amorphous Si₀.₈B₀.₂O₁.₉/1L MoSe₂ heterojunction by ML-r2SCAN with hybrid band edges (remark: a learned potential made the glass; this method failed a lab check) → ΔE_c (barrier for electrons) 2.88 eV
amorphous La₀.₈Y₀.₂O₁.₂₉N₀.₁₄/InGaAs₂ heterojunction by ML-r2SCAN with hybrid band edges (remark: a learned potential made the glass; this method failed a lab check) → ΔE_c (barrier for electrons) 2.26 eV
amorphous AlO₁.₀₉N₀.₂₇/AlGaAs₂ heterojunction by ML-r2SCAN with hybrid band edges (remark: a learned potential made the glass; this method failed a lab check) → ΔE_c (barrier for electrons) 1.12 eV
amorphous P2O5 on Ge by ML-r2SCAN with hybrid band edges (remark: a learned potential made the glass; this method failed a lab check) → ΔE_c (barrier for electrons) 4.52 eV
amorphous BaZrO3 on Si3Ge by ML-r2SCAN with hybrid band edges (remark: a learned potential made the glass; this method failed a lab check) → ΔE_c (barrier for electrons) 1.71 eV
amorphous Dy0.7Zr0.3O1.65 on GaN by ML-r2SCAN with hybrid band edges (remark: a learned potential made the glass; this method failed a lab check; 4f levels left out) → ΔE_c (barrier for electrons) 1.46 eV
amorphous Be₀.₇Hf₀.₃O₁.₃/InGaSb₂ heterojunction by ML-r2SCAN with hybrid band edges (remark: a learned potential made the glass; this method failed a lab check) → ΔE_c (barrier for electrons) 3.60 eV
amorphous Ga₀.₅Ti₀.₅O₁.₂₇N₀.₃₂/GaN heterojunction by ML-r2SCAN with hybrid band edges (remark: a learned potential made the glass; this method failed a lab check) → ΔE_c (barrier for electrons) 0.78 eV
amorphous Y₀.₇Al₀.₃O₁.₅/InSb heterojunction by ML-r2SCAN with hybrid band edges (remark: a learned potential made the glass; this method failed a lab check) → ΔE_c (barrier for electrons) 3.22 eV
amorphous Si0.9Ga0.1O1.67N0.19 on GaN by ML-r2SCAN with hybrid band edges (remark: a learned potential made the glass; this method failed a lab check) → ΔE_c (barrier for electrons) 3.42 eV
amorphous Zr₀.₈Mg₀.₂O₁.₈/GaN heterojunction by ML-r2SCAN with hybrid band edges (remark: a learned potential made the glass; this method failed a lab check) → ΔE_c (barrier for electrons) 1.46 eV
amorphous Si₀.₆Ta₀.₄O₁.₆P₀.₄/1L WS₂ heterojunction by ML-r2SCAN with hybrid band edges (remark: a learned potential made the glass; this method failed a lab check) → ΔE_c (barrier for electrons) 1.29 eV
amorphous Al₂Hf₂O₇/GaAs heterojunction by ML-r2SCAN with hybrid band edges (remark: a learned potential made the glass; this method failed a lab check) → ΔE_c (barrier for electrons) 2.30 eV
amorphous B₀.₆Y₀.₄O₁.₂₉N₀.₁₄/SiGe₃ heterojunction by ML-r2SCAN with hybrid band edges (remark: a learned potential made the glass; this method failed a lab check) → ΔE_c (barrier for electrons) 3.02 eV
amorphous GaO₁.₇₁Ca₀.₁₉/GaN heterojunction by ML-r2SCAN with hybrid band edges (remark: a learned potential made the glass; this method failed a lab check) → ΔE_c (barrier for electrons) 0.58 eV
amorphous Si₀.₉Nb₀.₁O₂.₀₅/GaN heterojunction by ML-r2SCAN with hybrid band edges (remark: a learned potential made the glass; this method failed a lab check) → ΔE_c (barrier for electrons) 2.87 eV
amorphous Hf0.8Mg0.2O1.8 on 4H-SiC by ML-r2SCAN with hybrid band edges (remark: a learned potential made the glass; this method failed a lab check) → ΔE_c (barrier for electrons) 0.90 eV
amorphous Ga0.6Be0.4O0.79N0.34 on InGaAs2 by ML-r2SCAN with hybrid band edges (remark: a learned potential made the glass; this method failed a lab check) → ΔE_c (barrier for electrons) 1.55 eV
amorphous Ta₀.₉Ga₀.₁O₂.₄/GaN heterojunction by ML-r2SCAN with hybrid band edges (remark: a learned potential made the glass; this method failed a lab check) → ΔE_c (barrier for electrons) 1.31 eV
amorphous Al0.8Ge0.2O0.97N0.42 on Ge7Sn by ML-r2SCAN with hybrid band edges (remark: a learned potential made the glass; this method failed a lab check) → ΔE_c (barrier for electrons) 2.32 eV
amorphous Nd₀.₆La₀.₄O₁.₅/4H-SiC heterojunction by ML-r2SCAN with hybrid band edges (remark: a learned potential made the glass; this method failed a lab check; 4f levels left out) → ΔE_c (barrier for electrons) -0.13 eV
amorphous B₀.₈Sc₀.₂O₁.₅/1L WS₂ heterojunction by ML-r2SCAN with hybrid band edges (remark: a learned potential made the glass; this method failed a lab check) → ΔE_c (barrier for electrons) 2.75 eV
amorphous Be₀.₆Si₀.₄O₁.₄/1L WS₂ heterojunction by ML-r2SCAN with hybrid band edges (remark: a learned potential made the glass; this method failed a lab check) → ΔE_c (barrier for electrons) 2.80 eV
amorphous Hf₀.₆Mg₀.₄O₁.₆/SiGe heterojunction by ML-r2SCAN with hybrid band edges (remark: a learned potential made the glass; this method failed a lab check) → ΔE_c (barrier for electrons) 2.22 eV
amorphous Al₀.₆Zr₀.₄O₁.₇/GaN heterojunction by ML-r2SCAN with hybrid band edges (remark: a learned potential made the glass; this method failed a lab check) → ΔE_c (barrier for electrons) 2.08 eV
amorphous Al₀.₅Si₀.₅O₀.₃₉N₀.₉₁/Ge heterojunction by ML-r2SCAN with hybrid band edges (remark: a learned potential made the glass; this method failed a lab check) → ΔE_c (barrier for electrons) 2.56 eV
amorphous SnO2 on InGaAs2 by ML-r2SCAN with hybrid band edges (remark: a learned potential made the glass; this method failed a lab check) → ΔE_c (barrier for electrons) -0.48 eV
amorphous Hf0.6Ta0.4O2.2 on GaN by ML-r2SCAN with hybrid band edges (remark: a learned potential made the glass; this method failed a lab check) → ΔE_c (barrier for electrons) 1.59 eV
amorphous MgZnO₂/Ge heterojunction by ML-r2SCAN with hybrid band edges (remark: a learned potential made the glass; this method failed a lab check) → ΔE_c (barrier for electrons) 1.01 eV
amorphous Ti₀.₈Ga₀.₂O₁.₉/GaN heterojunction by ML-r2SCAN with hybrid band edges (remark: a learned potential made the glass; this method failed a lab check) → ΔE_c (barrier for electrons) 0.80 eV
amorphous Nd₀.₇Y₀.₃O₁.₅/GaN heterojunction by ML-r2SCAN with hybrid band edges (remark: a learned potential made the glass; this method failed a lab check; 4f levels left out) → ΔE_c (barrier for electrons) 1.37 eV
amorphous P₀.₈Lu₀.₂O₂.₃/GaN heterojunction by ML-r2SCAN with hybrid band edges (remark: a learned potential made the glass; this method failed a lab check) → ΔE_c (barrier for electrons) 4.57 eV